Estimates from a network trained on simulations.

ML-DFT (r2SCAN) run on Ca3In2Ga9 in Immm finished: plasma frequency = 4.8 eV
ML-DFT (r2SCAN) run on Sr2MgGa6 in P-3m1 finished: predicted band gap = 0.0 eV
ML-DFT (r2SCAN) run on Sr2MnHfO6 in I4/m finished: formation energy = -3.1 eV per atom
ML-DFT (r2SCAN) run on Li2Si2O5 in Imm2, neutral oxygen vacancy, at the O-rich extreme finished: formation energy = 5.6 eV
ML-DFT (r2SCAN) run on SrSb2B4O12 in C2/m, (001)-oriented surface finished: ionization potential = 5.5 eV
ML-HSE06 + spin-orbit coupling run on InxGa1−xAs (x = 0.9375)/AlSb heterojunction grown on AlAs0.6Sb0.4(001) (remark: this method failed a lab check) finished: electron barrier from the first layer into the second = 1.0 eV
ML-DFT (r2SCAN) run on Sr–Al–K–O glass (30.9 at.% Sr, 12.1 at.% Al, 5.3 at.% K and 51.7 at.% O) (remark: a learned potential made the glass) finished: static dielectric constant = 12
ML-HSE06 + spin-orbit coupling run on Zn0.3125Mg0.6875S0.0625Se0.9375/AlAs1−xSbx (x = 0.5) heterojunction grown on InP(001) (remark: this method failed a lab check) finished: electron barrier from the first layer into the second = 0.2 eV
ML-DFT (r2SCAN) run on amorphous Al57Zr22P21 oxide (remark: a learned potential made the glass) finished: static dielectric constant = 9
ML-DFT (r2SCAN) run on PtW electrode on SiO2 (remark: a learned potential made the glass; this method failed a lab check) finished: effective work function = 4.7 eV
ML-hybrid DFT (HSE06) run on Pb2ThAs2Se in P-3m1 finished: predicted band gap = 0.7 eV
ML-r2SCAN+rVV10 run on Cd3ZnSe4 in Pmn2_1, temperature: 300 finished: mean lattice thermal conductivity with one isotope of each element at 300 K by the Boltzmann equation in r2SCAN = 4 W/(m K)
ML-r2SCAN+rVV10 run on spinel ZnAl2S4(111) with a bcc Li(110) overlayer (remark: this method failed a lab check) finished: work of separation = 1.9 J/m²
ML-r2SCAN+rVV10 run on InCrTe2 in P-3m1, (01-15)-oriented surface finished: surface energy = 0.5 J/m²
ML-DFT (r2SCAN) run on BaSnZrO5 in Imm2 finished: mean electron effective mass = 0.5 electron masses
ML-r2SCAN with HSE06 band edges run on CaMg3S4 in P-43m, sulfur antisite on the calcium site, in the growth limit that most favours this defect (remark: further charges may be stable) finished: formation energy with Fermi level in mid gap = 1.7 eV